Estimated by a model fitted to DFT

crystal; theory; remark; work of separation (WoS) [J m-2]
SnSe2(0001) (P-3m1) with a CuS(0001) (P63/mmc) overlayer; surrogate r2SCAN+rVV10; this method failed a lab check: work of separation; 0.87